{"compound": "Mg2BrCl3", "space_group": "R-3m", "system": "O on Cl's site", "method": "ML-r2SCAN+rVV10 with HSE06 band edges", "remark": "further charges may be stable", "Ec − ε(0/+) [eV]": 5.28}